crystal; space group; system; method; remark; result
GaAs0.375Sb0.625/Si0.46875Ge0.53125 interface on GaAs(110); -; -; ML-HSE06 with spin–orbit coupling; this method failed a lab check; band offset CBM(second layer) − CBM(first layer) 0.0 eV
baddeleyite-type zirconia(−111) with an osmium(0001) overlayer; -; -; ML-r²SCAN+rVV10 with HSE06 band edges; -; barrier height ΦBn 2.0 eV
monoclinic Ir4Si5(100) deposited on t-HfO2(001), coincidence cell 3; -; -; ML-r²SCAN+rVV10; this method failed a lab check; ideal work of separation (W_sep) 1.6 J m-2
YGa4B; P6/mmm; -; ML-r²SCAN; -; electron-phonon resistivity at 300 K 24 micro-ohm cm
MgInSn2Se5; Cmc21; -; ML-HSE; -; predicted band gap 0.0 eV
ceria(111) with a silver(001) overlayer; -; -; ML-r²SCAN+rVV10 with HSE06 band edges; -; barrier height ΦBn 0.8 eV
(1 0 1)-oriented CuInGa4Se8 surface; P-42m; from the bulk band edges; ML-HSE; -; E_vac − E_VBM 6.0 eV
glassy lead hafnium magnesium oxide (Pb0.45Hf0.4Mg0.15O1.4); -; -; ML-r²SCAN with HSE06's shift; "a learned potential made the glass; this method failed a lab check"; predicted Tauc optical gap 3.2 eV
Mn9Pd10Ge8; Cm; -; ML-r²SCAN; -; predicted band gap 0.0 eV
La2Pr3Ga6; P-62m; -; ML-r²SCAN; -; free-carrier plasma frequency 2.0 eV
glassy tantalum yttrium oxide (Ta0.75Y0.25O2.25); -; -; ML-r²SCAN+rVV10; a learned potential made the glass; Young's modulus 96 GPa
(10-11)-oriented GaB3As4 surface; P63/mmc; -; ML-r²SCAN; -; WF 5.0 eV
Rb5Sr3Mo2O2F20; P4/mnc; -; ML-r²SCAN+U; -; predicted band gap 1.5 eV
Sm3DyMnInCu3S10; P-1; -; ML-HSE; -; electronic dielectric constant 7.3
NpNi7Os7Pt3; P63/mmc; -; ML-r²SCAN; -; bulk modulus 277 GPa
β-Al0.75Ga1.25O3/β-Al0.75In0.25GaO3 interface on β-AlIn0.5Ga0.5O3(−201); -; -; an ML model of a dielectric-dependent hybrid with spin–orbit coupling; this method failed a lab check; band offset CBM(second layer) − CBM(first layer) 0.0 eV